Estimated by a model fitted to DFT

{"compound": "germanium", "system": "nearest-neighbour configuration of a single Bi atom replacing Ge and Li at an interstitial site", "method": "ML-predicted HSE06", "E_B (neutral) [eV]": 0.06}